Neural-network predictions for known or invented materials (not first-principles results).

When Ge2H12GaN2O11P3 (#9) is calculated with ML-r2SCAN+rVV10, the bulk modulus B is 36.1 GPa. We ran ML-DFT (r2SCAN) on Zr5Pt (#12) and found that its bulk modulus B is 108 GPa. When CaAc3Y2Ga3O9 (#162) is calculated with ML-r2SCAN+rVV10, the bulk modulus B is 113 GPa. When KY2AgS4 (#156) is calculated with ML-r2SCAN+rVV10, the bulk modulus B is 56 GPa. We ran ML-r2SCAN+rVV10 on sodium hafnate (#148) and found that its bulk modulus B is 101 GPa. When GaTi15O32 (P-4m2) is calculated with ML-DFT (r2SCAN), the bulk modulus B is 197 GPa. When FePt6As (P4/mmm) is calculated with ML-DFT (r2SCAN), the bulk modulus B is 228 GPa. When Pt3GeSe5 (#2) is calculated with ML-r2SCAN+rVV10, the bulk modulus B is 76 GPa.